Calculated results with some random noise added

approximate HSE06 predicts that a C_N substitution paired with Zn in place of one Al atom in wurtzite AlN (P63mc) (remark: C_N–Zn_Al(+3) has rearranged away from the named sites) has a transition level below conduction band (+3/0) of 3.9 eV.
approximate HSE06 gives the Ga vacancy immediately neighbouring Ca on the Ga sublattice in wurtzite GaN (remark: Ca_Ga–v_Ga can rearrange into a lower defect) a binding energy associated with Ca_Ga(-1) + v_Ga(-2) → Ca_Ga–v_Ga(-3) of -0.9 eV.
approximate HSE06 predicts that substitutional P on the C site immediately neighbouring a vacancy left by a missing Si atom in 4H-SiC (remark: P_C–v_Si can rearrange into a lower defect; v_Si(-4) may not be converged; v_Si can rearrange into a lower defect) has a binding energy (positive if they attract) (P_C(+1) + v_Si(-4) → P_C–v_Si(-3)) of 4.4 eV.
approximate HSE06 predicts that a complex of lithium on the magnesium site and a V_Mg vacancy in rock-salt MgO has a ε(-1/-2) measured down from the conduction band edge of 4.59 eV.
approximate HSE06 gives C occupying one B site adjacent to a vacancy on the N sublattice in h-BN (P63/mmc) (remark: C_B–v_N can rearrange into a lower defect) a binding energy for all-neutral constituents of 2.18 eV.
approximate HSE06 gives Al on Si's site next to B on Si's site in silicon a complex binding energy, Al_Si(-1) + B_Si(-1) → Al_Si–B_Si(-2) of -0.11 eV.
approximate HSE06 gives C on O's site next to Sr on Hf's site in HfO2 (Pca21) a transition level above valence band (+1/0) of 3.87 eV.
approximate HSE06 gives a single Ge atom replacing Zr and Ga occupying one Zr site side by side in monoclinic ZrO2 a binding energy (Fermi level at the conduction band's bottom) of -0.12 eV.
approximate HSE06 predicts that the nearest-neighbour pair of the N_S substitutional defect and the Nb_W substitutional defect in 2H-WS2 (P63/mmc) has a binding energy evaluated at the valence band's top of 0.22 eV.
approximate HSE06 predicts that an interstitial O atom in the first coordination shell of the W_Hf substitutional defect in HfZrO4 (Pc) (an ordered alloy) has a stabilization energy of the pair in W_Hf(+1) + O_i(-2) → W_Hf–O_i(-1) of 0.68 eV.
approximate HSE06 predicts that C occupying one O site in the first coordination shell of Hf occupying one Ga site in β-Ga2O3 has a binding energy (positive if they attract) (between neutral defects) of 0.09 eV.
approximate HSE06 gives N replacing an O atom beside Mg in place of one Si atom in α-quartz SiO2 (P3221) (remark: Mg_Si–N_O(-3) may not be converged; Mg_Si–N_O can rearrange into a lower defect) a complex binding energy, Mg_Si(-2) + N_O(-1) → Mg_Si–N_O(-3) of -1.98 eV.